At the ML-r2SCAN level, Mg2PdPt4Sn3 (space group P-4m2) shows a Drude plasma frequency of 4.88 eV.

At the ML-r2SCAN level, Sc2Rh3Cr3Si4 (space group P2/m) shows a Drude plasma frequency of 1.67 eV.

At the ML-r2SCAN+rVV10 level, NiAu2Zn (space group I-4m2) shows a Drude plasma frequency of 6.39 eV.

At the ML-r2SCAN level, Tb2Th9Ga15HgIr5 (space group P4/mmm) shows a Drude plasma frequency of 2.72 eV.

According to ML-r2SCAN, TiHf2Ta2Ir2Ge (space group P-4m2) has a Drude plasma frequency of 3.08 eV.

According to ML-r2SCAN, Sc6GaSb2Se3 (space group C2/m) has a Drude plasma frequency of 2.91 eV.

At the ML-r2SCAN+rVV10 level, Y4Bi3Sb (space group Pm-3m) shows a Drude plasma frequency of 1.98 eV.

According to ML-r2SCAN, Ca4Pd2Ag (space group Cm) has a Drude plasma frequency of 3.07 eV.

According to ML-r2SCAN, HfAuZn11 (space group C2/m) has a Drude plasma frequency of 5.13 eV.

At the ML-r2SCAN level, HfBa2Al (space group P4/mmm) shows a Drude plasma frequency of 2.99 eV.

At the ML-r2SCAN level, Zr2CoSi (space group Pmc21) shows a Drude plasma frequency of 1.87 eV.

At the ML-r2SCAN level, Ru2AuZn9 (space group P4/mmm) shows a Drude plasma frequency of 4.40 eV.

According to ML-r2SCAN, Ba2Pd6Al (space group C2/m) has a Drude plasma frequency of 3.23 eV.

At the ML-r2SCAN level, La5PtZn2 (space group Pbam) shows a Drude plasma frequency of 2.19 eV.

According to ML-r2SCAN, KZn5Ag3Au8 (space group P2/m) has a Drude plasma frequency of 5.86 eV.

At the ML-r2SCAN level, Ni2Al2Ga3 (space group C2/m) shows a Drude plasma frequency of 5.70 eV.